Machine-learning estimates, not calculations

[estimated r2SCAN+rVV10] Pm-3m TbHg(111) on Fm-3m Mg2Ge(110) (remark: this method failed a lab check: work of separation): work of separation per unit area = 1.75 J m-2